Estimates, from a fitted model

Table. ML-estimated band gap [eV].
Br₃OV: 1.68
Ce(AlSe₂)₃: 2.24
Hg3AsO3.92S0.08Cl: 2.84
Pr3SeO7: 3.76
ZnAg₂O₂: 1.76
CuAgHgAsSe4: 0.81
In2.99Y0.01CuS5: 1.28
GaSb₀.₉Bi₀.₁: 0.44
Pr₃Al₅O₁₂: 5.70
Ga₄SiSn₄Se₁₂: 1.69
YbP3S9: 2.20
Na₉CrW₆O₂₄: 2.92
K0.7Cs0.3HgCl3: 3.61
tetragonal GeSe₄Ag₂Hg (space group No. 121): 0.83
ordered KTe₀.₅Se₁.₅: 1.79
Rb₃H(MoO₄)₂: 4.47